Learned estimates of DFT results for materials that may not exist (not first-principles results)

an α2-Ti₃Al(0001)/tetragonal NiSi₃P₄(102) stack was studied in ML-r²SCAN+rVV10 with HSE06 band edges (remark: this method failed a lab check), where its ΦBn equals 0.43 eV.
bct Pa(110) deposited on cubic BeSe(100) was studied in ML-r²SCAN+rVV10 (remark: this method failed a lab check), where its W_sep equals 1.56 J/m².
Co2SbO6 [P-31m] was studied in ML-r²SCAN, where its predicted bandgap equals 0.00 eV.
CaAl₅Pd₆ [Immm, orthorhombic] was studied in ML-r²SCAN, where its predicted bandgap equals 0.00 eV.
Sr₄Ag₃Ge [Pmm2, orthorhombic] was studied in ML-r²SCAN, where its shear modulus μ equals 16.0 GPa.
Within ML-r²SCAN, a neutral v_{S} center in Sb₇AsS₅ [Cmcm, orthorhombic] (S-rich chemical potentials) is found to have a defect formation energy of 1.20 eV.
Within ML-r²SCAN+rVV10, Na₃DyAs₂S₈ [C2/c, monoclinic] is found to have a hole effective mass of 1.53 m0.
An isolated Y solute atom in body-centered tetragonal In was studied in ML-r²SCAN, where its heat of solution with respect to the pure elemental solute equals -1.50 eV.